compound & space group & case & theory & remark & result \\
\hline
Ta18BiSb2Ir3 & I4/mmm & - & ML-r²SCAN & - & E_f -0.23 eV/atom \\
La6MoP3 & P2_1/m & - & ML-r2SCAN+rVV10 & - & predicted energy gap 0.00 eV \\
48ZrO2-41GeO2-11PbO glass (mol%) & - & - & ML-r2SCAN+rVV10 & a learned potential made the glass & mass density (ρ) 5.24 g/cm^3 \\
Ir3Au3Si4 & Im-3m & - & ML-r²SCAN & - & electrical resistivity at 300 K 34.5 μΩ-cm \\
CaIn4Ga7Sn2 & P-1 & - & ML-r²SCAN & - & electrical resistivity at 300 K 37.3 μΩ-cm \\
I4/mmm WSi2(101) on F-43m ZnS(110) & - & - & ML-r2SCAN+rVV10 & this method failed a lab check & work of separation 1.00 J/m2 \\
interface between Pd(111) and ZnGa2O4(001) & - & - & ML-r2SCAN+rVV10 with HSE06 band edges & - & φ_Bn 1.69 eV \\
junction between KNbO3 and PbZrO3 (substrate: SrSnO3(001)) & - & - & an ML model of a dielectric-dependent hybrid + spin-orbit coupling & this method failed a lab check & conduction band discontinuity ΔE_c (positive if higher in PbZrO3) 1.27 eV \\
NiPtSi2 & P2_1/m & Ni and Pt on each other's sites, charge: 0 & ML-r²SCAN & - & antisite pair formation energy (nearby sites) 0.12 eV \\
junction between β-(AlxGa1−x)2O3 (x = 0.25) and β-(AlxGa1−x)2O3 (x = 0.625) (substrate: β-Al0.75Ga1.25O3(010)) & - & - & an ML model of a dielectric-dependent hybrid + spin-orbit coupling & this method failed a lab check & conduction band discontinuity ΔE_c (positive if higher in β-Al1.25Ga0.75O3) 0.85 eV \\
Se2AlZn16 & R3m & - & ML-r²SCAN & - & ħω_p 4.68 eV \\
Si0.72Ta0.17Y0.11O1.259N0.514 glass & - & - & ML-HSE06 & a learned potential made the glass & predicted electronic band gap taking tail states into account 3.70 eV \\
Na3NSeO3 & R3c & neutral Vac_Se, Se-rich & ML-r²SCAN & - & formation energy 3.19 eV \\
BaCaYInTe4 & P2/m & - & ML-HSE06 & - & predicted energy gap 0.87 eV \\
La5Al4Zn5Co5Pd & P4/mmm & - & ML-r²SCAN & - & ħω_p 2.37 eV \\
Cd0.375Mg0.625Te/Hg0.6875Cd0.125Mg0.1875S0.0625Te0.9375 on CdTe(001) & - & - & ML-HSE06 + spin-orbit coupling & this method failed a lab check & valence band discontinuity ΔE_v (positive if higher in Cd0.375Mg0.625Te) -0.59 eV \\